ML-r²SCAN gives SrV2SiO8 (space group P-3) (remark: without LO-TO splitting) a highest zone-center phonon of 1026 cm⁻¹.
ML-r²SCAN gives the (10-12) surface of trigonal Y3Au2Mn (space group P-3m1) a work function of 3.3 eV.
ML-HSE06 predicts that Ga(H2PO2)3 (space group P3121) has an electronic permittivity of 2.5.
ML-r2SCAN with HSE06 band edges gives Sc-site Zn (ZnSc) in orthorhombic SrCuScSe2S (space group Cmcm) (remark: further charges may be stable) a transition level above valence band (0/-1) of 0.1 eV.